# A fitted model's guesses for real and hypothetical materials (not simulated directly)

## Cr2N24P6SnV3 in P1, No. 1
ML-r²SCAN+U results
shear modulus: 89 GPa

## NdSF in Cmcm, (010) surface
ML-r²SCAN results
remark: 4f levels left out
ionization energy: 6.24 eV

## CaMoO3 in R3, No. 146, (01-12) face
ML-r²SCAN results
surface energy: 1.18 J/m²

## amorphous germanium-antimony-tellurium (34 at.% Ge, 11 at.% Sb and 55 at.% Te)
ML-r²SCAN with HSE06's shift results
remark: a learned potential made the glass; this method failed a lab check
predicted Tauc gap: 0.43 eV

## LiMn4NbP2O15 in P21/c
ML-r²SCAN+U results
electron effective mass: 2.59 electron masses

## TiSi2(021) (Cmcm)/tetragonal ZrO2(100) contact
ML-r²SCAN+rVV10 with HSE06 band edges results
remark: this method failed a lab check
electron barrier: 1.25 eV

## AlSb/AlSb0.875As0.125 interface, pseudomorphic on InAs(110)
ML-HSE06 + SOC results
remark: this method failed a lab check
hole barrier from the first layer into the second: 0.10 eV

## Ti4Nb2Sn2As in P4/mmm
ML-r²SCAN results
predicted band gap: 0.00 eV

## Ga4Hf4Li4Mn2SSe15 in P-1, No. 2, substitutional C impurity at the Se site, in the growth that favours it most
ML-r²SCAN+rVV10 with HSE06 band edges results
remark: further charges may be stable
formation energy with Fermi level in mid gap: 3.06 eV

## Ca3Mg3IrPd2 in Cmmm
ML-r²SCAN results
plasma frequency: 3.67 eV

## La2O12W3 in P-42_1m, No. 113
ML-r²SCAN results
electron effective mass: 2.22 electron masses

## trigonal La2O3(0001) on trigonal SiO2(10-10)
ML-r²SCAN+rVV10 results
remark: this method failed a lab check
work of separation: 3.01 J/m²

## Rh10Th3Ti7 in Cm, No. 8, (001) face
ML-RPBE results
adsorption energy of O by RPBE: -1.96 eV

## CrNb2Rh in P4/mmm, No. 123, (103) face
ML-r²SCAN results
work function: 4.18 eV

## CaCsGeTe3 in P-31m, No. 162
ML-r²SCAN+rVV10 results
predicted band gap: 1.49 eV

## Mn3V2O10 in C2/m
ML-r²SCAN+rVV10 results
electron effective mass: 3.1 electron masses